amorphous Si-Al-Ti-O-N (cation ratio Si:Al:Ti = 46:33:21, N/(N+O) = 0.34) | ML-r2SCAN (remark: a learned potential made the glass) | E_form: -2.31 eV/atom
amorphous Ge–Sb–Te–S (11 at.% Ge, 10 at.% Sb, 48 at.% Te and 31 at.% S) | ML-r²SCAN+D3 (remark: a learned potential made the glass) | E_form: -0.05 eV/atom
amorphous SiMgLaOx (Si:Mg:La = 59:27:14) | ML-r2SCAN (remark: a learned potential made the glass) | E_form: -3.05 eV/atom
amorphous Ge–Si–As (76 at.% Ge, 12 at.% Si and 12 at.% As) | ML-r²SCAN+D3 (remark: a learned potential made the glass) | E_form: -0.16 eV/atom
amorphous Si-Ta-Al-O-N (cation ratio Si:Ta:Al = 41:30:29, N/(N+O) = 0.08) | ML-r2SCAN (remark: a learned potential made the glass) | E_form: -2.79 eV/atom
amorphous As–Te–S (38 at.% As, 51 at.% Te and 11 at.% S) | ML-r²SCAN+D3 (remark: a learned potential made the glass) | E_form: 0.08 eV/atom
amorphous As–Te–Se–S (18 at.% As, 46 at.% Te, 22 at.% Se and 14 at.% S) | ML-r²SCAN+D3 (remark: a learned potential made the glass) | E_form: 0.06 eV/atom
amorphous Al–Ge–S (5 at.% Al, 32 at.% Ge and 63 at.% S) | ML-r²SCAN+D3 (remark: a learned potential made the glass) | E_form: -0.36 eV/atom
amorphous Sb61Sr27Zr12 oxide | ML-r2SCAN (remark: a learned potential made the glass) | E_form: -2.35 eV/atom
amorphous Al53Si47 oxynitride with 36% N | ML-r2SCAN (remark: a learned potential made the glass) | E_form: -2.28 eV/atom
amorphous silicon aluminum yttrium oxide (Al/(Si+Al+Y) = 0.15, Y/(Si+Al+Y) = 0.08) | ML-r2SCAN (remark: a learned potential made the glass) | E_form: -3.00 eV/atom
amorphous Ge–Si–Se (40 at.% Ge, 9 at.% Si and 51 at.% Se) | ML-r²SCAN+D3 (remark: a learned potential made the glass) | E_form: -0.16 eV/atom